{"formula": "Hg3BeTe4", "sg": "I-42m", "case": "temperature: 300", "xc": "ML-r²SCAN+rVV10", "average LTC at 300 K excluding isotope scattering, from r2SCAN Boltzmann transport calculations [W m⁻¹ K⁻¹]": 0.6}
{"formula": "a-Fe0.64Hf0.23B0.13", "xc": "ML-r²SCAN", "remark": "a learned potential made the glass", "density (d) [g cm⁻³]": 9.9}
{"formula": "tetragonal Ta5Ge3(110) on rhombohedral Al2O3(0001)", "xc": "ML-r²SCAN+rVV10", "remark": "this method failed a lab check", "W_sep [J m-2]": 2.1}
{"formula": "Hf3(BO3)4", "sg": "I41/acd", "xc": "ML-HSE", "predicted VBM–CBM gap [eV]": 6.5}
{"formula": "Y2CI2", "sg": "P-3m1", "xc": "ML-r²SCAN", "effective mass of electrons [mₑ]": 0.5}
{"formula": "LiCuZrSe3", "sg": "P21/m", "xc": "ML-r²SCAN", "ε_∞": 9}
{"formula": "Ta8Ni4GeP3", "sg": "R-3m", "xc": "ML-r²SCAN+rVV10", "predicted VBM–CBM gap [eV]": 0.0}
{"formula": "film of TiSi2(111) [Fddd] on trigonal La2O2S(0001)", "xc": "ML-r²SCAN+rVV10 with HSE06 band edges", "remark": "this method failed a lab check", "Schottky barrier to the conduction band [eV]": 1.2}
{"formula": "TiTaMn2", "sg": "P4/mmm", "xc": "ML-r²SCAN", "B_0 [GPa]": 215}
{"formula": "non-crystalline Si0.44Sb0.17Te0.11S0.28", "xc": "ML-r²SCAN with HSE06's shift", "remark": "a learned potential made the glass; this method failed a lab check", "predicted optical band gap E_g from the Tauc plot [eV]": 1.1}
{"formula": "CsRbSn2P2", "sg": "P3m1", "case": "P monovacancy (VP)", "xc": "ML-r²SCAN with HSE06 band edges", "remark": "further charges may be stable", "(+1/0) thermodynamic transition level above the valence band edge [eV]": 0.4}
{"formula": "Pt(001) on top of monoclinic tungsten trioxide-structured WO3(−101)", "xc": "ML-r²SCAN+rVV10 with HSE06 band edges", "Schottky barrier to the conduction band [eV]": 0.1}
{"formula": "NiAl(110) on BaO-ended BaZrO3(001) (cubic perovskite structure)", "xc": "ML-r²SCAN+rVV10 with HSE06 band edges", "Schottky barrier to the conduction band [eV]": 1.2}
{"formula": "C3H5NO2SCa", "sg": "P212121", "xc": "ML-r²SCAN+rVV10", "modulus of elasticity in shear [GPa]": 15}
{"formula": "Fe8Ir", "sg": "I4/mmm", "xc": "ML-GGA-PBEsol", "electron-phonon resistivity at 300 K [micro-ohm cm]": 12}
{"formula": "In3AlP4", "sg": "I-42m", "xc": "ML-r²SCAN", "effective mass of electrons [mₑ]": 0.14}